## trigonal PtAs2O6F2 (space group P-3)
ML-r2SCAN and r2SCAN+rVV10 results
electronic polarizability: 16 Å³ per formula unit

## monoclinic barium iodate (Ba(IO3)2) (space group C2/c)
ML-DFT-HSE06 results
electronic polarizability: 17 Å³ per formula unit

## orthorhombic Ga2Se2S (space group Imm2)
ML-r2SCAN and r2SCAN+rVV10 results
electronic polarizability: 19 Å³ per formula unit

## rhombohedral MnIrF6 (space group R-3)
ML-r2SCAN+U and HSE06 results
electronic polarizability: 9 Å³ per formula unit

## Sn13Al4Sb2Si2O28 (space group C2/m)
ML-DFT-HSE06 results
electronic polarizability: 70 Å³ per formula unit

## triclinic cobalt triphosphide (CoP3) (space group P-1)
ML-DFT-HSE06 results
electronic polarizability: 10 Å³ per formula unit

## monoclinic Ca2Bi2O2Se3 (space group C2/m)
ML-DFT-HSE06 results
electronic polarizability: 36 Å³ per formula unit

## monoclinic GeAlSiO4(OH) (space group P2_1/c)
ML-DFT-r2SCAN results
electronic polarizability: 9 Å³ per formula unit

## tetragonal Ge3TeSe2S6 (space group I-42d)
ML-DFT-r2SCAN results
electronic polarizability: 50 Å³ per formula unit

## trigonal Ag3Mg2SbO6 (space group P3_112)
ML-DFT-r2SCAN results
electronic polarizability: 21 Å³ per formula unit

## Ca2TaN3 (space group C2/c)
ML-DFT-HSE06 results
electronic polarizability: 13 Å³ per formula unit

## monoclinic BaZnVF7 (space group P2_1/c)
ML-DFT-HSE06 results
electronic polarizability: 10 Å³ per formula unit

## monoclinic Lu2Na2Te3S (space group Cm)
ML-DFT-HSE06 results
electronic polarizability: 35 Å³ per formula unit

## Ca2(AsO4)Cl (space group Pbcm)
ML-DFT-r2SCAN results
electronic polarizability: 12 Å³ per formula unit

## triclinic Ni(VF6)2 (space group P-1)
ML-DFT-HSE06 results
electronic polarizability: 16 Å³ per formula unit

## Au2NiSiTeS3 (space group Cm)
ML-DFT-r2SCAN results
electronic polarizability: 31 Å³ per formula unit

## monoclinic C8H4Br6 (space group C2/c)
ML-DFT-HSE06 results
electronic polarizability: 19 Å³ per formula unit

## hexagonal thorium(IV) selenide (ThSe2) (space group P6_3mc)
ML-DFT-HSE06 results
electronic polarizability: 14 Å³ per formula unit

## orthorhombic Y2Se2S (space group Cmcm)
ML-DFT-HSE06 results
electronic polarizability: 20 Å³ per formula unit

## Li4Y3ScS8 (space group R-3m)
ML-DFT-r2SCAN results
electronic polarizability: 40 Å³ per formula unit

## monoclinic CaTi2ZnP4O16 (space group C2/m)
ML-DFT-r2SCAN results
electronic polarizability: 31 Å³ per formula unit

## monoclinic Ti2MnGa2RuF15 (space group C2/m)
ML-DFT-HSE06 results
electronic polarizability: 25 Å³ per formula unit

## Ga4Ge3 (space group P63/m)
ML-DFT-r2SCAN results
electronic polarizability: 24 Å³ per formula unit

## orthorhombic Sr6Ta2Nb2Cu2O19 (space group Pna2_1)
ML-DFT-r2SCAN results
electronic polarizability: 54 Å³ per formula unit

## trigonal CuAlC4N4 (space group P-31c)
ML-DFT-HSE06 results
electronic polarizability: 15 Å³ per formula unit

## NaLiZnGa2Te5 (space group P212121)
ML-r2SCAN and r2SCAN+rVV10 results
electronic polarizability: 47 Å³ per formula unit

## LiCa3RuO6 (space group R-3c)
ML-DFT-HSE06 results
electronic polarizability: 16 Å³ per formula unit

## CdHgS2 (space group Pmc21)
ML-DFT-HSE06 results
electronic polarizability: 16 Å³ per formula unit

## rhombohedral TiSb3O6 (space group R-3)
ML-r2SCAN+U results
electronic polarizability: 23 Å³ per formula unit

## trigonal NbYSe2S2 (space group P-3m1)
ML-DFT-HSE06 results
electronic polarizability: 26 Å³ per formula unit

## trigonal Cu2ScCrO4 (space group P-3m1)
ML-DFT-HSE06 results
electronic polarizability: 13 Å³ per formula unit

## monoclinic MgSi2HgSe5 (space group P2_1)
ML-DFT-r2SCAN results
electronic polarizability: 36 Å³ per formula unit